Estimated by a model fitted to DFT

[estimated DFT-r2SCAN] LiTaO3 (R3c), Co migration by the interstitial mechanism, rhombohedral, charge +1: migration barrier = 1.24 eV
[ML-estimated DFT-r2SCAN] carborundum (P6₃mc, #186), arsenic hopping between interstitial positions, 4H, -1 charge state: migration barrier = 1.8 eV
[ML-DFT-HSE06] aluminium arsenide (F-43m, #216), beryllium hopping between interstitial positions, zinc-blende, neutral: migration barrier = 0.67 eV
[surrogate DFT-r2SCAN] germanium(IV) oxide (P4₂/mnm, #136), calcium hopping between interstitial positions, rutile, +2 charge state: migration barrier = 0.45 eV
[ML-predicted DFT-r2SCAN] yttrium oxide fluoride (R-3m, #166), tungsten hopping between interstitial positions, rhombohedral, +2 charge state: migration barrier = 1.76 eV
[estimated DFT-HSE06] beryllium monoxide (P6₃mc, #186), lanthanum hopping between interstitial positions, wurtzite, +3 charge state: migration barrier = 2.6 eV
[estimated DFT-r2SCAN] tungsten(IV) selenide (P6₃/mmc, #194), calcium hopping between interstitial positions, bulk 2H, +2 charge state: migration barrier = 1.4 eV
[ML-estimated DFT-r2SCAN] red copper oxide (Pn-3m, #224), gallium hopping between interstitial positions, cuprite, +1 charge state: migration barrier = 0.55 eV
[ML-predicted DFT-HSE06] zirconium(IV) oxide (P4₂/nmc, #137), oxygen-vacancy-assisted migration of oxygen-site carbon, tetragonal, neutral: migration barrier = 1.43 eV
[surrogate DFT-r2SCAN] gallium monoarsenide (F-43m, #216), arsenic-vacancy-assisted migration of arsenic-site oxygen, zinc-blende, -2 charge state: migration barrier = 2.67 eV
[ML-predicted DFT-HSE06] gallium sesquioxide (C2/m, #12), cadmium hopping between interstitial positions, β-phase, +2 charge state: migration barrier = 0.62 eV
[ML-DFT-HSE06] tungsten(IV) sulfide (P6₃/mmc, #194), lithium hopping between interstitial positions, bulk 2H, +1 charge state: migration barrier = 0.56 eV
[ML-estimated DFT-HSE06] yttrium aluminium garnet (Ia-3d, #230), tantalum hopping between interstitial positions, garnet, neutral: migration barrier = 1.12 eV
[ML-predicted DFT-r2SCAN] C (Fd-3m), Cr migration by the interstitial mechanism, diamond-cubic, charge 0: migration barrier = 3.03 eV
[ML-DFT-r2SCAN] hafnium(IV) silicate (I4₁/amd, #141), argon hopping between interstitial positions, zircon-type, neutral: migration barrier = 0.18 eV
[ML-estimated DFT-r2SCAN] zinc monoxide (P6₃mc, #186), zinc-vacancy-assisted migration of zinc-site arsenic, wurtzite, +1 charge state: migration barrier = 2.19 eV